Approximate values from a learned model (not calculations)

[ML-r²SCAN+rVV10] Sn2CaBr6 (#12): hole effective mass mh* = 1.28 mₑ
[ML-DFT-r2SCAN] AlRb2BO4 (#216): hole effective mass mh* = 2.37 mₑ
[ML-DFT-r2SCAN] Hg6Se2Cl6O (#14): hole effective mass mh* = 3.8 mₑ
[ML-r²SCAN+rVV10] Tl4ThPo4 (#12): hole effective mass mh* = 0.50 mₑ
[ML-r²SCAN+rVV10] PaCa2Na3Te6 (#12): hole effective mass mh* = 1.55 mₑ
[ML-r²SCAN+U] CrH7Pb10O20 (#62): hole effective mass mh* = 5.0 mₑ
[ML-r²SCAN+rVV10] Sr8As2Te5 (#166): hole effective mass mh* = 0.91 mₑ
[ML-r²SCAN+U+rVV10] Sn2CoF11 (#72): hole effective mass mh* = 12.3 mₑ